These notes report only estimates from a machine-learned model of what the named methods would give, not calculations or measurements. Some random noise has been added.

The ML-predicted r2SCAN relaxed separation energy per unit area for corundum-type In2O3(0001) coated with Ru(0001), with 0.69 ML of C at the boundary (remark: not checked against measurements) is 1.66 J/m2.
The segregation energy (best interface site versus semiconductor bulk, negative values favour pile-up) for substitutional Sb on the Si site at the interface between Li (bcc) and SiGe(001) (remark: an idealized interface), according to ML-predicted r2SCAN, is -1.0 eV.
The ML-predicted r2SCAN+rVV10 value of the relaxed separation work (lower of the values for leaving the impurity on the film or on the substrate) for the interface between Cr(110) and fluorite-type CaF2(111) containing H impurities at 9.8e14 cm⁻² (remark: this method failed a lab check: a work of adhesion's change between two substrates) is 0.5 J/m2.
ML-predicted HSE06 predicts the defect binding energy (pair and separate parts all uncharged, positive means bound) for the Ga_Si substitutional defect with a substitutional Ta atom as its nearest neighbour in silicon to be 0.9 eV.
For zinc-blende ZnS containing Re at a site normally held by Zn and one Ti atom in an interstitial position as nearest neighbours (remark: all defects neutral), we find the ML-predicted HSE06 defect-defect binding energy to be 2.9 eV.
In the case of In(101) deposited over 5.6e14 F atoms per square centimetre on TiSi-ended Ti5Si3(0001) (Mn5Si3 structure) (remark: this method has passed no lab check, and failed one on pairs that react), the work of adhesion (energy per area to part the interface into relaxed surfaces, leaving the impurity where the energy is lower) from ML-predicted r2SCAN+rVV10 is 1.2 J/m2.
For reference, the ML-predicted r2SCAN relaxed work of separation for Pd(001) on Sr-ended orthorhombic perovskite-type SrHfO3(101) with 3.0e14 atoms/cm² of C trapped beneath the film (remark: not checked against measurements) is about 1.0 J/m2.
For a system consisting of the Na_i defect immediately neighbouring one Fe atom in an interstitial position in cubic BN, the ML-predicted HSE06 pair dissociation energy (energy needed to split the neutral pair into isolated neutral defects) is 3.0 eV.
Here the neutral-pair binding energy (positive when the pair is more stable than its separate neutral parts) for a single Nb atom replacing Si paired with vanadium occupying one Si site at nearest-neighbour distance in SiGe (F-43m) is given by ML-predicted HSE06 as 0.69 eV.
When the defect in germanium made by adding Li at an interstitial site to the dopant-decorated vacancy Si3V is treated with ML-predicted HSE06, the interstitial trapping energy (energy before capture minus energy after, neutral charge states throughout) is 1.5 eV.
ML-predicted HSE06 predicts the binding energy (neutral pair relative to its separate neutral parts, positive if bound) for germanium containing an extra vanadium atom between lattice sites and one Cr atom in an interstitial position as nearest neighbours to be about 1.7 eV.
